Machine-learning estimates, not calculations

Formula	Functional	Remark	Work of separation [J m-2]
LuPd(110) on a Nb2C(100) substrate	ML-r2SCAN+rVV10	-	3
SiO2(111) (α-cristobalite structure) with a TiN(001) overlayer	ML-r2SCAN+rVV10	this method failed a lab check: a work of adhesion's change between two substrates	1.5
P21/m Ir4Si5(001) on P-3m1 Ac2O3(01-11)	ML-r2SCAN+rVV10	this method failed a lab check: work of separation	1.5
MoO2(−101) (tugarinovite type) with a Li(110) overlayer	ML-r2SCAN+rVV10	this method has passed no lab check, and failed one on pairs that react	2.4